Surrogate-model predictions (not simulated directly)

When Co on Al's site in Cu2Al2TeSe3 in C2 (in the growth that favours it most) is calculated with ML-r²SCAN with HSE06 band edges (remark: further charges may be stable), the formation energy for E_F in the middle of the band gap is 0.26 eV.